The following values are all machine-learning estimates of the named functional's results, rather than calculations or measurements. Some random noise has been added.

Within ML-estimated hybrid DFT (HSE06), the binding energy E_b for neutral defects (> 0 is attractive) for a pair made of an interstitial Ru atom and a Br substitutional in silicon comes to about 1.9 eV.
Density functional theory with ML-estimated DFT (r2SCAN) puts the interfacial segregation energy (energy at the preferred interface site, taking the semiconductor interior as zero) for Bi substituting for Si at the buried interface of La3In (relaxed from COD 1538828)-covered Si(001) (remark: an idealized interface) at about -1.76 eV.
At the ML-estimated DFT (r2SCAN) level, the minimum segregation energy (interface minus semiconductor interior, at the most favourable site) for Bi occupying one Si site at the boundary between Si(110) and a film of In (remark: an idealized interface) is about -1.6 eV.
Checked the ML-estimated hybrid DFT (HSE06) binding energy Eb for neutral defects (energy released on pairing) for a Br_{Si}-Re_{Si} pair in zinc-blende Si0.5Ge0.5 (an ordered alloy) and got 2.11 eV.
The ML-estimated DFT (r2SCAN) functional places the interfacial segregation energy (energy at the preferred interface site, taking the semiconductor interior as zero) for Li at an interstitial site located at the Si(111)/ErAu (relaxed from COD 1510124) boundary (remark: an idealized interface) at about -0.42 eV.
The minimum segregation energy (interface minus semiconductor interior, at the most favourable site) for a single Cl interstitial at the boundary between SiGe(001) and a film of amorphous Si0.2Ti0.8O2 (remark: an idealized interface; a learned potential made the glass), according to ML-estimated DFT (r2SCAN), is -1.91 eV.
This section concerns the (Cr_Ti–Mn_Ti) defect complex in rutile (TiO2), whose binding energy (positive if they attract) (between neutral defects) in ML-estimated hybrid DFT (HSE06) is 1.1 eV.
For Ni at an interstitial site at an interface site in the Sr/Si(001) stack (remark: an idealized interface), the ML-estimated DFT (r2SCAN) segregation energy (minimum dopant energy over interface sites minus its energy within the semiconductor) is -0.4 eV.
For the binding energy (positive means attraction) for neutral pair from neutral constituents of the Si_O-Agᵢ complex in θ-aluminum oxide, ML-estimated hybrid DFT (HSE06) yields 2.9 eV.
The table lists the ML-estimated DFT (r2SCAN) segregation energy per atom (most stable interface position minus a position inside the semiconductor) for Ti3Rh5 (relaxed from COD 1523696) on Si(110) with one B atom in place of a host Si atom at the interface (remark: an idealized interface) as 0.2 eV.
Using ML-estimated hybrid DFT (HSE06), we find that the binding energy (positive if they attract) (between neutral defects) for Co on Ge's site next to N on O's site in rutile GeO2 (P42/mnm) is about 0.7 eV.
For a single S interstitial at the junction of amorphous Al0.6Ti0.4O1.7 and Si(001) (remark: an idealized interface; a learned potential made the glass), the segregation energy (final minus initial energy as the dopant leaves the semiconductor interior for the best interface site) expected from ML-estimated DFT (r2SCAN) is about -1.77 eV.
Note that the ML-estimated DFT (r2SCAN) bulk-to-interface transfer energy (dopant energy at the best interface site minus that in the semiconductor) for the Ge-on-Si substitution at an interface site in the Ca (fcc)/Si(001) stack (remark: an idealized interface) is -0.7 eV.
Checked the ML-estimated hybrid DFT (HSE06) pair binding energy (energy released on pairing) for neutral pair from neutral constituents for a P–Pt defect pair (P_{O}–Pt_{i}) in cubic Y2O3 and got 5.4 eV.
The entry for Br on Si's site next to interstitial Na in diamond cubic Si (Fd-3m) records the ML-estimated hybrid DFT (HSE06) binding energy (positive if they attract) (between neutral defects) as 1.20 eV.
Our ML-estimated r2SCAN+rVV10 estimate of the work of separation for the TiN(001)/HfSi(111) interface with 0.18 ML of B (remark: this method has passed no lab check, and failed one on pairs that react) is about 2.1 J/m^2.
With ML-estimated DFT (r2SCAN), the work of separation (relaxed separated slabs minus the joined interface, per unit area, with the impurity on its preferred side) for the NiAl(110)/LiAlO2(100) junction incorporating 2.3e14 atoms/cm² of N (remark: not checked against measurements) is about 0.16 J/m^2.
